| Formula | Symmetry | Method | Result |
|---|---|---|---|
| NaCuIn₂Te₄ | Pmn2₁, #31 | ML-r2SCAN | electronic permittivity by r2SCAN 8.6 |
| Ga₆Si₅ | R3̄c, #167 | ML-r2SCAN | electronic permittivity 25.0 |
| K₃CoS₃ | P2₁/c, #14 | ML-r²SCAN+rVV10 and HSE06 | electronic permittivity 3.95 |
| TlAuI₃ | I4/mmm, #139 | ML-r2SCAN | electronic permittivity by r2SCAN 11.3 |
| Ba₁₂La₃DyP₁₂ | Pmm2, #25 | ML-HSE06 | electronic permittivity 7.83 |
| Li₃SmBr₆ | R3̄, #148 | ML-r²SCAN and r²SCAN+rVV10 | electronic permittivity 3.35 |
| Sc₃InTe₂S₄ | Pbcn, #60 | ML-HSE06 | electronic permittivity 8.1 |
| SrBiPbO₄ | C2, #5 | ML-r2SCAN | electronic permittivity by r2SCAN 5.47 |
| Na4SrPt3O9 | R32 | ML-HSE06 | electronic permittivity 4.33 |
| Sr₁₁Hf₆Sn₃O₂₉ | P6₃/mmc, #194 | ML-HSE06 | electronic permittivity 3.53 |
| Gd3Ga3Bi2O12 | P212121 | ML-HSE06 | electronic permittivity 4.39 |
| Li₆Dy₃Al₅O₁₆ | P6̄m2, #187 | ML-r2SCAN | electronic permittivity 3.28 |